Estimates, from a fitted model

Each compound, then its ML-estimated energy gap [eV]
Cs2Ti0.22Sn0.78Br6 = 2.15
P2Se2.95S0.05 = 2.37
Ga1.65Cu0.42Se2.58 = 1.78
RbCe0.97Yb0.03S2 = 2.52
CuC0.94Cl0.952N0.952Br0.06 (#160) = 4.15
ZnWSe4 = 1.13
Cs2Pd0.02Pt0.98I6 (Fm-3m) = 1.25
SnSb2O3F2 = 3.15
Zn0.15Mg0.85WO4 = 4.09
FeN2O2Se2 = 2.20
GeO0.62Se0.38 = 1.70
Bi0.05In0.95AgS2 = 1.94
BaNa2Se2 = 3.17
Sn3ZnCs2O8 = 3.65
Cd1.2Ba1.8As2 = 0.78
AlCsSe2O6 = 5.38
CdFe2S4 = 0.87
Al0.83In1.17Se3 = 2.29
KI3 = 1.71
RuZnLa2O6 = 0.88
In0.85Ga0.15CuSeS = 1.33
P0.2B0.8H2NCl2 = 5.09
InDyAg2S4 = 1.81
CsBeP = 1.96
Mg0.32Ba0.68S (#186) = 3.61
S5O4Cl22 = 3.50
Mg0.92Mn0.08Sc2Se4 = 2.25
As2BiS6Tl = 1.56
Mn0.85Cr0.15O2S2N2 = 2.37
Ga2FeAg3Se6 = 1.34
Pb0.84Ge0.16Se = 0.27
ScGdCa2Te5 = 1.12